Estimates, from a fitted model

# ML-estimated S-wave velocity [km/s]; ML-estimated Debye temperature θ_D [K]
C1 I3 K1: 1.17, 112
Cs3Cu20O13: 1.57, 200
Nd0.85Sm0.15Br3: 1.61, 169
ZrCoP: 4.03, 529
Ge1 N3: 3.94, 511
DySbCo: 2.38, 276
K4 Mg1 Mo3 S12: 1.85, 205
F11 Fe2 K5: 2.44, 329
La2 Mg3 O12 Si3: 3.73, 554
Zr1.1088Hf0.0112Ir0.98Sb0.9: 2.54, 290
As1 Ca1 Rb1: 1.94, 201
Ag1 B1 Se2: 1.79, 213
Ag2Se0.94Te0.06 (P2_12_12_1, No. 19): 1.25, 157
Al1 Ga1 In1 Sb5 Sr3: 2.07, 212
Cu0.96Na0.04InS2: 2.32, 271
S4 Si1 Zn2: 2.89, 340
I3 Na1 Tl2: 1.11, 109
Cr2 P4 Sr3: 2.89, 308
InCu0.1Ag0.9Te2: 1.55, 162
H5 P1: 1.83, 231
Ba0.92S4Ga8.6Sn3.4: 2.12, 239
F2: 1.38, 157
B2 Pd1: 3.32, 489
ZrCoAs: 3.37, 440